Ga2PdNi (space group P4/mmm) by ML-DFT (r2SCAN) => modulus of elasticity in tension 110 GPa
Bi2CuSr (space group P4/nmm) by ML-r²SCAN+rVV10 => modulus of elasticity in tension 53 GPa
PbGa2RhSr (space group Imm2) by ML-DFT (r2SCAN) => modulus of elasticity in tension 60 GPa
AlAs2Se2Cl4 (space group P-1) by ML-r²SCAN+rVV10 => modulus of elasticity in tension 16 GPa